About these data: all values are estimated by a machine-learned model of the named method and are neither calculated nor measured. Some random noise has been added.

Estimated r²SCAN segregation energy (energy change on moving the dopant from inside the semiconductor to its most stable interface site) for Mo at an interstitial site placed at the a-Nb2O5-on-Si (001) interface (remark: an idealized interface; a learned potential made the glass): -0.90 eV.
The segregation energy (energy change on moving the dopant from inside the semiconductor to its most stable interface site) obtained with estimated r²SCAN for the Hf3Si2/Ge (111) interface with the Ti interstitial (remark: an idealized interface) is about -3.21 eV.
The estimated r²SCAN data give the segregation energy for the Te_Si substitutional defect in the interfacial region of Zr5Pb3/Si (001) (remark: an idealized interface) as -2.13 eV.
Within estimated r²SCAN, the interface segregation energy (lowest-energy interface site minus semiconductor bulk site) for Se substituting for Si at the interface of Ti2Pd3 on Si (001) (remark: an idealized interface) comes to about -1.7 eV.
In the case of substitutional B at the interface of ZrSi (FeB type) on Si (110) (remark: an idealized interface), the interface segregation energy from estimated r²SCAN is -1.3 eV.
[estimated r²SCAN] The dopant segregation energy (positive if the dopant prefers the semiconductor interior to every interface site) for the Zn interstitial placed at the TiC (rock salt)-on-Si (111) interface (remark: an idealized interface) is -1.7 eV.
The best-site segregation energy obtained with estimated r²SCAN for the Fe interstitial at an interface site in the GdSi/SiGe (001) stack (remark: an idealized interface) is -3.42 eV.
For a system consisting of an interface between La and Si (111) containing a substitutional Te atom (remark: an idealized interface), the estimated r²SCAN segregation energy (minimum dopant energy over interface sites minus its energy within the semiconductor) is -0.9 eV.
